Estimated by a model fitted to DFT

## trigonal Co2AlSi2 (01-11) grown on tetragonal SrWO4 (101)
ML-r2SCAN+rVV10 results
remark: this method failed a lab check: work of separation
work of separation: 0.7 J/m²

## trigonal Co2AlSi2 (0001) grown on hexagonal Nb3Se4 (10-10)
ML-r2SCAN+rVV10 results
work of separation: 1.51 J/m²

## Pt3Sn(111) on Ta-ended Ta2N(0001) (ε-Fe2N structure)
ML-r2SCAN+rVV10 results
remark: this method has passed no lab check, and failed one on pairs that react
work of separation: 5.52 J/m²

## Fd-3m LiZn(110) on Fm-3m TbAs(100)
ML-r2SCAN+rVV10 results
work of separation: 1.44 J/m²

## hexagonal LaCu2 (10-11) grown on tetragonal LaOF (100)
ML-r2SCAN+rVV10 results
remark: this method failed a lab check: work of separation
work of separation: 1.25 J/m²

## α-Pt2Si (101) grown on cubic Mo3Ga (111)
ML-r2SCAN+rVV10 results
work of separation: 4.46 J/m²

## Pnma Ir2Si(100) on I4/mmm Sr2TiO4(001)
ML-r2SCAN+rVV10 results
remark: this method failed a lab check: work of separation
work of separation: 1.65 J/m²

## Fd-3m YNi2(100) on Fd-3m LuRh2(110)
ML-r2SCAN+rVV10 results
work of separation: 3.56 J/m²